Co₀.₈₂Ta₀.₁₁Ba₀.₀₇ glass by ML-DFT-r2SCAN (remark: a learned potential made the glass; the modulus is about 15% above a fully relaxed glass's) → Young's modulus 106 GPa
In₀.₁Ge₀.₁₁Te₀.₀₆S₀.₇₃ glass by ML-r2SCAN+rVV10 (remark: a learned potential made the glass) → Young's modulus 18 GPa
amorphous Zr86Mg10Sr4 oxynitride with 17% N by ML-r2SCAN+rVV10 (remark: a learned potential made the glass) → Young's modulus 137 GPa
W₀.₆Ni₀.₁₃P₀.₂₇ glass by ML-DFT-r2SCAN (remark: a learned potential made the glass; the modulus is about 15% above a fully relaxed glass's) → Young's modulus 209 GPa
Te₀.₇₅Hf₀.₂₅O₂ glass by ML-r2SCAN+rVV10 (remark: a learned potential made the glass) → Young's modulus 55 GPa
GeO₂–BaO glass (54 mol% GeO₂, 46 mol% BaO) by ML-r2SCAN+rVV10 (remark: a learned potential made the glass) → Young's modulus 49 GPa
amorphous Zn87Sc13 oxide by ML-r2SCAN+rVV10 (remark: a learned potential made the glass) → Young's modulus 92 GPa
amorphous B51Al33Si9Ca7 oxide by ML-r2SCAN+rVV10 (remark: a learned potential made the glass) → Young's modulus 62 GPa